a-Al16.9Si11.7La9O62.3 by ML-r2SCAN+rVV10 (remark: a learned potential made the glass) → elastic modulus 91 GPa
Mg(0001)/LiCl(110) interface by ML-r2SCAN+rVV10 with HSE06 band edges → n-type Schottky barrier height 3.32 eV
PdTe2/ML Bi2Te3 junction by ML-r2SCAN+rVV10 with HSE06 band edges (remark: this method failed a lab check) → n-type Schottky barrier height -0.37 eV
Na2SBr4 [I4/mmm] by ML-r2SCAN+rVV10 → E_f -0.96 eV per atom